Estimated by a model fitted to DFT

- P-6m2 MoP(0001) on P4/mmm MnPt(001): surrogate r2SCAN+rVV10 work of separation per unit area 4.5 J/m^2
- RuAl(100) (Pm3̄m)/YSe(100) (Fm3̄m) stack: surrogate r2SCAN+rVV10 work of separation per unit area 2.98 J/m^2
- P63/mmc MnSb(10-10) on P6/mmm HfB2(0001): surrogate r2SCAN+rVV10 work of separation per unit area 2.96 J/m^2
- CoPt(001) (P4/mmm)/Ge(110) (Fd3̄m) stack: surrogate r2SCAN+rVV10 (remark: this method failed a lab check: work of separation) work of separation per unit area 3.53 J/m^2
- Mg₃Sb₂(101̄1) (P3̄m1)/TlSbTe₂(011̄2) (R3̄m) stack: surrogate r2SCAN+rVV10 work of separation per unit area 0.54 J/m^2
- CuZn(110)/MnP-structured NiGe(011) interface: surrogate r2SCAN+rVV10 (remark: this method has passed no lab check, and failed one on pairs that react) interface separation energy 2.34 J/m^2
- Nb₂GaC(0001) (P6₃/mmc)/YPt₂(111) (Fd3̄m) stack: surrogate r2SCAN+rVV10 work of separation per unit area 4.92 J/m^2
- VH₂(110) (Fm3̄m)/Ti₂O(0001) (P3̄m1) stack: surrogate r2SCAN+rVV10 work of separation per unit area 3.9 J/m^2
- Ba₃TiS₅(001) (I4/mcm)/SrS₂(112) (I4/mcm) stack: surrogate r2SCAN+rVV10 work of separation per unit area 0.78 J/m^2
- RbBr(100) (Fm3̄m)/CsAuCl₃(001) (I4/mmm) stack: surrogate r2SCAN+rVV10 work of separation per unit area 0.2 J/m^2
- NdSb(100) (Fm3̄m)/AlB₂(0001) (P6/mmm) stack: surrogate r2SCAN+rVV10 work of separation per unit area 1.6 J/m^2
- TaB₂(0001) (P6/mmm)/Ge₂ON₂(010) (Cmc2₁) stack: surrogate r2SCAN+rVV10 (remark: this method failed a lab check: work of separation) work of separation per unit area 3.84 J/m^2
- Pnma PdSi(101) on Fm-3m LaH2(111): surrogate r2SCAN+rVV10 work of separation per unit area 2.08 J/m^2
- Fm-3m TiN(100) on P63/mmc Co(10-10): surrogate r2SCAN+rVV10 work of separation per unit area 2.62 J/m^2
- ScB₂(0001) (P6/mmm)/PtSb(101̄0) (P6₃/mmc) stack: surrogate r2SCAN+rVV10 work of separation per unit area 2.95 J/m^2
- BaTiO₃(112̄0) (R3m)/Ga₂AsP(112) (P4̄m2) [zincblende (110)] stack: surrogate r2SCAN+rVV10 work of separation per unit area 1.23 J/m^2